Approximate values: calculated results with some random noise added.

In the case of Li solute in Ru at 700 K, the most negative segregation energy from approximate r2SCAN is about -0.7 eV.
As for Ga solute in Al at 450 K, the most negative segregation energy with approximate r2SCAN comes out at about -0.38 eV.
[approximate r2SCAN] The most negative segregation energy for Sb solute in Ir at 750 K is about -1.24 eV.
For a system consisting of Pt solute in Co at 900 K, the approximate r2SCAN most negative segregation energy is about -1.05 eV.
In this work, the most negative segregation energy for Mo in Pt at 700 K at the approximate r2SCAN level is 0.1 eV.
System: Ca solute in Ti at 500 K; functional: approximate r2SCAN; most negative segregation energy: -0.46 eV.
We consider Cu in Au at 400 K, for which the approximate r2SCAN most negative segregation energy is -0.20 eV.
Turning to Na in Pt at 550 K, the approximate r2SCAN most negative segregation energy amounts to about -0.9 eV.
In this work, the most negative segregation energy for Cd solute in Mo at 500 K at the approximate r2SCAN level is -1.27 eV.
Within approximate r2SCAN, the most negative segregation energy for I solute in W at 700 K comes to about -3.17 eV.
At the approximate r2SCAN level, the most negative segregation energy for Hf solute in Pt at 550 K is -0.55 eV.
